film of Pb on AlGaN₂(0001̄) | ML-r2SCAN with HSE06 band edges (remark: this method failed a lab check) | electron barrier 2.77 eV
Sc(0001)/Al-terminated 211 MAX-type Ti₂AlN(0001) | ML-r2SCAN+rVV10 (remark: this method failed a lab check) | work of separation 3.06 J/m²